Machine-learning estimates, not calculations

We ran surrogate DFT-HSE06 on Cl on O's site next to Li on Ga's site in β-Ga2O3 (C2/m) and found that its binding energy (positive if they attract) (Cl_O(+1) + Li_Ga(-1) → Cl_O–Li_Ga(0)) is 1.39 eV.

We ran surrogate DFT-HSE06 on a defect pair of a phosphorus-for-oxygen substitution and a gallium-for-hafnium substitution in HfSiO4 (No. 141) and found that its binding energy (positive if they attract) (Ga_Hf(-3) + P_O(-1) → Ga_Hf–P_O(-4)) is -0.36 eV.